Neural-network predictions for known or invented materials (not simulated directly).

At the ML-r2SCAN level, Ba2Mg6Ga3 (P-62m) shows an αV/3 at room temperature of 19.7 ppm/°C.

At the ML-r2SCAN level, SrF2 (P-62m) shows an αV/3 at room temperature of 20.0 ppm/°C.

At the ML-r2SCAN, quasi-harmonic to first order level, BeNa2K2P2 (C2/m) shows a r²SCAN orientation-averaged coefficient of linear thermal expansion at room temperature of 27.2 ppm/°C.

At the ML-r2SCAN, quasi-harmonic to first order level, TaSc2C3 (Immm) shows a r²SCAN orientation-averaged coefficient of linear thermal expansion at room temperature of 6.6 ppm/°C.

At the ML-r2SCAN, quasi-harmonic to first order level, C6H5Cl2NO (P21/c) shows a r²SCAN orientation-averaged coefficient of linear thermal expansion at room temperature of 23.3 ppm/°C.

At the ML-r2SCAN level, Al3Ti3N5 (R3m) shows an αV/3 at room temperature of 6.2 ppm/°C.

At the ML-r2SCAN level, SnCu4Al3 (P63/mmc) shows an αV/3 at room temperature of 16.0 ppm/°C.

At the ML-r2SCAN, quasi-harmonic to first order level, Ti4N (Cmmm) shows a r²SCAN orientation-averaged coefficient of linear thermal expansion at room temperature of 6.5 ppm/°C.

According to ML-r2SCAN, VHgF6 (R-3) has an αV/3 at room temperature of 25.8 ppm/°C.

According to ML-r2SCAN, quasi-harmonic to first order, Ga8VTi2Sr10 (P63/mmc) has a r²SCAN orientation-averaged coefficient of linear thermal expansion at room temperature of 16.6 ppm/°C.

According to ML-r2SCAN, quasi-harmonic to first order, InCuGeSe4 (I-4) has a r²SCAN orientation-averaged coefficient of linear thermal expansion at room temperature of 10.5 ppm/°C.

According to ML-r2SCAN, quasi-harmonic to first order, Al2BaS4 (Cmcm) has a r²SCAN orientation-averaged coefficient of linear thermal expansion at room temperature of 12.0 ppm/°C.

According to ML-r2SCAN, ZrV4AsIr3 (P1) has an αV/3 at room temperature of 7.3 ppm/°C.

According to ML-r2SCAN, LaBaO2 (Pm) has an αV/3 at room temperature of 11.1 ppm/°C.

At the ML-r2SCAN, quasi-harmonic to first order level, Li4Ag2Sn3Au3 (Pm-3m) shows a r²SCAN orientation-averaged coefficient of linear thermal expansion at room temperature of 26.1 ppm/°C.

According to ML-r2SCAN, quasi-harmonic to first order, Re8Ni9Pt3W8 (Cm) has a r²SCAN orientation-averaged coefficient of linear thermal expansion at room temperature of 6.2 ppm/°C.

At the ML-r2SCAN, quasi-harmonic to first order level, MgIr3 (Pm-3m) shows a r²SCAN orientation-averaged coefficient of linear thermal expansion at room temperature of 8.9 ppm/°C.

According to ML-r2SCAN, quasi-harmonic to first order, Tc3Re3CrGe5 (Cmmm) has a r²SCAN orientation-averaged coefficient of linear thermal expansion at room temperature of 8.2 ppm/°C.

According to ML-r2SCAN, quasi-harmonic to first order, TiCoMn (P-3m1) has a r²SCAN orientation-averaged coefficient of linear thermal expansion at room temperature of 9.9 ppm/°C.

At the ML-r2SCAN+rVV10, quasi-harmonic to first order level, RuLaCa2O6 (Pc) shows a r²SCAN orientation-averaged coefficient of linear thermal expansion at room temperature of 8.0 ppm/°C.

According to ML-r2SCAN, quasi-harmonic to first order, HoB2 (Fd-3m) has a r²SCAN orientation-averaged coefficient of linear thermal expansion at room temperature of 7.0 ppm/°C.

According to ML-r2SCAN, quasi-harmonic to first order, Ni3Fe3P2 (C2) has a r²SCAN orientation-averaged coefficient of linear thermal expansion at room temperature of 12.8 ppm/°C.

According to ML-r2SCAN, quasi-harmonic to first order, InTlP2S6 (Fddd) has a r²SCAN orientation-averaged coefficient of linear thermal expansion at room temperature of 19.6 ppm/°C.

According to ML-r2SCAN, quasi-harmonic to first order, ZrTa5C5 (Cm) has a r²SCAN orientation-averaged coefficient of linear thermal expansion at room temperature of 4.9 ppm/°C.